Estimated by a model fitted to DFT

At the estimated hybrid DFT (HSE06) level, the (Mo_{Ga}–Mg_{Ga}) defect complex in monoclinic gallium sesquioxide (remark: shallow levels aren't counted) shows a (+/2+) CTL above the VBM of 1.73 eV.
According to ML-estimated hybrid DFT (HSE06), Sb on Ga's site next to Si on Ga's site in zinc-blende GaAs in F-43m (remark: shallow levels aren't counted) has a (+/2+) CTL above the VBM of 1.24 eV.
According to ML-estimated hybrid DFT (HSE06), the (Y_{Ga}–Cd_{Ga}) defect complex in wurtzite gallium mononitride in P63mc (remark: shallow levels aren't counted) has an acceptor ionization energy (-/0) of 0.5 eV.
At the ML-hybrid DFT (HSE06) level, the (Mg_{Si}–B_{C}) defect complex in 4H-carborundum (remark: shallow levels aren't counted) shows a (0/+) CTL above the VBM of 0.43 eV.
According to estimated hybrid DFT (HSE06), Lu on Zn's site next to Se on O's site in InGaZnO4 in P2/m (an ordered alloy) (remark: shallow levels aren't counted) has a (2+/3+) CTL above the VBM of 0.55 eV.
At the ML-estimated hybrid DFT (HSE06) level, C on Si's site next to Ta on Si's site in β-Si3N4 in P63/m (remark: shallow levels aren't counted) shows a (3-/2-) CTL above the VBM of 4.78 eV.
At the ML-predicted hybrid DFT (HSE06) level, the (P_{Si}–Bi_{Si}) defect complex in zinc-blende SiGe (alloy in an ordered configuration) (remark: shallow levels aren't counted) shows a (0/2+) CTL above the VBM of 0.73 eV.
At the estimated hybrid DFT (HSE06) level, the (O_{i}–Ag_{La}) defect complex in rhombohedral perovskite lanthanum aluminium oxide (remark: shallow levels aren't counted) shows a (+/2+) CTL above the VBM of 0.39 eV.
According to ML-predicted hybrid DFT (HSE06), the (Mg_{Hf}–I_{O}) defect complex in hafnium(IV) oxide (HfO2) in Pca21 (remark: shallow levels aren't counted) has a (-/+) CTL above the VBM of 1.7 eV.
According to ML-hybrid DFT (HSE06), the (Hf_{Al}–Ca_{Al}) defect complex in θ-aluminum(III) oxide in C2/m (remark: shallow levels aren't counted) has a (+/2+) CTL above the VBM of 0.07 eV.
According to estimated hybrid DFT (HSE06), the (Co_{i}–V_{C}) defect complex in diamond (carbon) (remark: shallow levels aren't counted) has an acceptor ionization energy (-/0) of 2.47 eV.
According to ML-estimated hybrid DFT (HSE06), W on B's site next to Zn on B's site in h-BN in P63/mmc (remark: shallow levels aren't counted) has a (+/2+) CTL above the VBM of 1.48 eV.
According to ML-predicted hybrid DFT (HSE06), the (Ni_{i}–N_{Se}) defect complex in zinc-blende ZnSe (remark: shallow levels aren't counted) has an acceptor ionization energy (-/0) of 1.5 eV.
At the surrogate hybrid DFT (HSE06) level, the (Pd_{Ge}–P_{Ge}) defect complex in diamond-cubic germanium in Fd-3m (remark: shallow levels aren't counted) shows a (0/+) CTL above the VBM of 0.2 eV.
According to surrogate hybrid DFT (HSE06), the (Li_{i}–I_{O}) defect complex in α-quartz silicon(IV) oxide in P3221 (remark: shallow levels aren't counted) has a (0/+) CTL above the VBM of 5.22 eV.
At the estimated hybrid DFT (HSE06) level, the (Na_{i}–N_{O}) defect complex in anatase titanium(IV) oxide in I41/amd (remark: shallow levels aren't counted) shows a (0/6+) CTL above the VBM of 2.05 eV.
At the surrogate hybrid DFT (HSE06) level, the (Y_{Sc}–Fe_{Sc}) defect complex in C-type scandium sesquioxide (remark: shallow levels aren't counted) shows an acceptor ionization energy (-/0) of 3.23 eV.
At the ML-hybrid DFT (HSE06) level, the (Cu_{i}–W_{In}) defect complex in bixbyite diindium trioxide in Ia-3 (remark: shallow levels aren't counted) shows a (3+/4+) CTL above the VBM of 2.09 eV.
At the ML-estimated hybrid DFT (HSE06) level, Fe on Al's site next to Mn on Al's site in wurtzite AlN in P63mc (remark: shallow levels aren't counted) shows a (2-/-) CTL above the VBM of 4.06 eV.
According to surrogate hybrid DFT (HSE06), the (Na_{i}–C_{O}) defect complex in sinoite (disilicon dinitride oxide) (remark: shallow levels aren't counted) has a (0/+) CTL above the VBM of 1.91 eV.
At the ML-estimated hybrid DFT (HSE06) level, the (La_{Ge}–F_{O}) defect complex in quartz-type germanium(IV) oxide (remark: shallow levels aren't counted) shows a (+/2+) CTL above the VBM of 0.67 eV.
At the ML-estimated hybrid DFT (HSE06) level, Mo on Zn's site next to Ti on Zn's site in zinc-blende ZnS in F-43m (remark: shallow levels aren't counted) shows a (3+/4+) CTL above the VBM of 0.22 eV.
According to surrogate hybrid DFT (HSE06), Cl on S's site next to W on Mo's site in 2H-MoS2 in P63/mmc (remark: shallow levels aren't counted) has a (0/+) CTL above the VBM of 0.82 eV.
According to ML-estimated hybrid DFT (HSE06), the (H_{i}–Co_{i}) defect complex in elemental silicon-I (remark: shallow levels aren't counted) has a (0/2+) CTL above the VBM of 0.06 eV.
At the estimated hybrid DFT (HSE06) level, the (Be_{i}–Zr_{Y}) defect complex in cubic yttrium sesquioxide (remark: shallow levels aren't counted) shows an acceptor ionization energy (-/0) of 5.32 eV.
According to ML-estimated hybrid DFT (HSE06), the (K_{i}–N_{O}) defect complex in m-zirconium(IV) oxide (remark: shallow levels aren't counted) has a (0/3+) CTL above the VBM of 1.62 eV.
At the ML-hybrid DFT (HSE06) level, the (I_{Sb}–F_{Sb}) defect complex in zinc-blende gallium(III) antimonide in F-43m (remark: shallow levels aren't counted) shows a (0/2+) CTL above the VBM of 0.32 eV.
At the ML-hybrid DFT (HSE06) level, C on Cd's site next to Mo on Cd's site in zinc-blende CdTe in F-43m (remark: shallow levels aren't counted) shows a (2+/3+) CTL above the VBM of 0.27 eV.
At the ML-estimated hybrid DFT (HSE06) level, the (Li_{i}–Be_{i}) defect complex in B3 aluminium arsenide (remark: shallow levels aren't counted) shows a (+/3+) CTL above the VBM of 0.64 eV.
At the ML-predicted hybrid DFT (HSE06) level, the (Zn_{Zr}–Si_{Zr}) defect complex in hafnium zirconate (HfZrO4) in Pc (alloy in an ordered configuration) (remark: shallow levels aren't counted) shows a (4-/2-) CTL above the VBM of 5.34 eV.
According to estimated hybrid DFT (HSE06), the (Cr_{i}–P_{B}) defect complex in cubic boron monoarsenide (remark: shallow levels aren't counted) has a (+/2+) CTL above the VBM of 0.84 eV.
According to ML-estimated hybrid DFT (HSE06), the (La_{Hf}–Be_{Hf}) defect complex in hafnium(IV) silicate (HfSiO4) in I41/amd (remark: shallow levels aren't counted) has an acceptor ionization energy (-/0) of 0.9 eV.